Neural-network predictions for real and hypothetical materials (not simulated directly)

ML-r2SCAN gives the (0001) surface of La2Fe3Cu (R-3m) a surface energy of 1.0 J/m².
an ML model of the study of a defect (r2SCAN+rVV10, against HSE06's band edges) predicts that substitutional Cr on the Al site (CrAl) in AgAlS2 (silver aluminum sulfide) (I-42d) (remark: further charges may be stable) has an E_form (mid-gap Fermi level, growth conditions favoring the defect) of 1.2 eV.
ML-r2SCAN with HSE06 band edges gives substitutional F on the S site (FS) in Mg3As16S20 (Pnma) (remark: further charges may be stable) a (1+/0) defect level above the top of the valence band of 1.0 eV.
ML-r2SCAN+rVV10 predicts that Pnma Ca2SiO4(010) on Fm-3m NiSi2(110), fit 3 (remark: this method failed a lab check) has a work of separation of 1.1 J/m².
ML-r2SCAN+U gives BaMnWO6 (barium manganese tungsten oxide) (P312) a bulk modulus B_0 of 104 GPa.
ML-r2SCAN predicts that ScBe2AlB2O8 (P1) has a bulk modulus B_0 of 219 GPa.
ML-r2SCAN+rVV10 gives C14H12FN3OSe (P-1) a conduction-band effective mass of 6 m₀.
ML-r2SCAN gives RaNb2O3 (radium niobium oxide) (I4/mmm) a shear modulus of 79 GPa.
ML-HSE06 with spin–orbit coupling predicts that the Al0.375In0.625As–AlSb heterointerface grown on InP(001) (remark: this method failed a lab check) has a conduction band discontinuity ΔE_c (positive if higher in AlSb) of 0.5 eV.
ML-r2SCAN with HSE06 band edges predicts that the Ni2In3/O-terminated diamond(110) interface (remark: this method failed a lab check) has an electron injection barrier of 3.7 eV.
ML-r2SCAN predicts that the (110) surface of SiAl4Se4 (I-4) has an IP of 5.7 eV.
ML-r2SCAN gives Li8CaMg7P8 (lithium calcium magnesium phosphide) (F-43m) a clamped-ion permittivity ε_∞ computed with the r2SCAN functional of 6.4.